Surrogate-model predictions

According to surrogate r2SCAN+rVV10, SiS2 (100) on Ge (111) has a work of separation of 0.3 J/m².
At the surrogate r2SCAN+rVV10 level, TmMg (100) on MgGeO3 (110) (remark: this method failed a lab check: work of separation) shows a work of separation of 2.1 J/m².
At the surrogate r2SCAN+rVV10 level, Ir4Si5 (001) on PtTe2 (0001) shows a work of separation of 1.1 J/m².
At the surrogate r2SCAN+rVV10 level, TiC (100) on K2SnCl6 (100) (remark: this method failed a lab check: work of separation) shows a work of separation of 0.3 J/m².
At the surrogate r2SCAN+rVV10 level, hexagonal NbN (10-10) on Ti8C5 (01-12) shows a work of separation of 2.5 J/m².
According to surrogate r2SCAN+rVV10, NaMgF3 (010) on Cu3TaS4 (100) has a work of separation of 0.6 J/m².
According to surrogate r2SCAN+rVV10, P41212 MgAs4(100) on R-3 CaSnO3(10-14) has a work of separation of 0.6 J/m².
At the surrogate r2SCAN+rVV10 level, TaN (10-11) [P-6m2] on KLaO2 (10-14) (remark: this method failed a lab check: work of separation) shows a work of separation of 1.9 J/m².
At the surrogate r2SCAN+rVV10 level, InTe (100) on NiSi (111) shows a work of separation of 1.6 J/m².
At the surrogate r2SCAN+rVV10 level, BaSiF6 (11-20) on HfS3 (001) shows a work of separation of 0.2 J/m².
At the surrogate r2SCAN+rVV10 level, NdSb (100) on V3S (110) shows a work of separation of 1.8 J/m².
At the surrogate r2SCAN+rVV10 level, the interface between Zr (0001) and MoB (112) (α-MoB structure) (remark: this method has passed no lab check, and failed one on pairs that react) shows a work of separation of 4.4 J/m².
According to surrogate r2SCAN+rVV10, Os (0001) on Na2Se (110) (remark: this method failed a lab check: work of separation) has a work of separation of 1.2 J/m².
At the surrogate r2SCAN+rVV10 level, Pd (100) on SiO2 (001) [I-42d] (remark: this method failed a lab check: work of separation) shows a work of separation of 1.7 J/m².
At the surrogate r2SCAN+rVV10 level, LaPd3 (100) on Rh (111) shows a work of separation of 3.6 J/m².
At the surrogate r2SCAN+rVV10 level, the interface between Al (001) and Ta2C (01−12) (anti-CdI2 structure) (remark: this method has passed no lab check, and failed one on pairs that react) shows a work of separation of 3.3 J/m².
At the surrogate r2SCAN+rVV10 level, the interface between CoAl (110) and Si-terminated Mo5Si3 (110) (W5Si3 structure) (remark: this method has passed no lab check, and failed one on pairs that react) shows a work of separation of 3.6 J/m².
At the surrogate r2SCAN+rVV10 level, P63/mcm Y5Si3(10-10) on R-3m PdCoO2(01-12) shows a work of separation of 3.3 J/m².
According to surrogate r2SCAN+rVV10, P2/c InTaO4(110) on R-3m KPrS2(10-14) has a work of separation of 0.9 J/m².
According to surrogate r2SCAN+rVV10, NbGa3 (001) on WB (112) has a work of separation of 3.7 J/m².
According to surrogate r2SCAN+rVV10, AlTi4N3 (0001) on NiGe (011) has a work of separation of 3.7 J/m².
According to surrogate r2SCAN+rVV10, P42/mnm IrO2(110) on P63/mmc Nb2AlC(0001) has a work of separation of 5.1 J/m².
At the surrogate r2SCAN+rVV10 level, CuScO2 (10-10) on BP (110) shows a work of separation of 1.1 J/m².
At the surrogate r2SCAN+rVV10 level, Ir3Si (001) on Bi2Ru2O7 (100) shows a work of separation of 2.2 J/m².
According to surrogate r2SCAN+rVV10, ThNi2 (0001) on BeSe (100) (remark: this method failed a lab check: work of separation) has a work of separation of 1.9 J/m².
According to surrogate r2SCAN+rVV10, ZrTe (10-10) on NiB (010) has a work of separation of 0.9 J/m².
At the surrogate r2SCAN+rVV10 level, P63/m Nb3Se4(11-20) on Fm-3m Ni(100) shows a work of separation of 2 J/m².
At the surrogate r2SCAN+rVV10 level, hexagonal CdS (0001)B on rhombohedral MoS2 (0001) shows a work of separation of 0.4 J/m².
According to surrogate r2SCAN+rVV10, LaMg (100) on Si (110) (remark: this method failed a lab check: work of separation) has a work of separation of 2.7 J/m².
According to surrogate r2SCAN+rVV10, W2C (010) on FeSn (10-10) has a work of separation of 3.5 J/m².
At the surrogate r2SCAN+rVV10 level, P63/mmc AuSn(10-10) on F-43m BP(110) (remark: this method failed a lab check: work of separation) shows a work of separation of 1.2 J/m².
At the surrogate r2SCAN+rVV10 level, I41/amd YSi2(001) on Cmce Ga(111) shows a work of separation of 1.6 J/m².